formula  symmetry  system  functional  remark  result
Cd4Mg3O27P6Sr5  P1  -  ML-HSE  -  electronic permittivity 2.90
Hf61P27Nb12 glass  -  -  ML-r²SCAN  a learned potential made the glass; the modulus is about 15% above a fully relaxed glass's  Young's modulus 144 GPa
Be2GeN4Sn  I-4  -  ML-r²SCAN  -  mean lattice thermal conductivity with one isotope of each element at 300 K by the Boltzmann equation in r2SCAN 44 W/(m K)
AgInSTe  Cc  substitutional chlorine impurity at the sulfur site (ClS)  ML-HSE  further charges may be stable  transition level above valence band (+1/0) 1.16 eV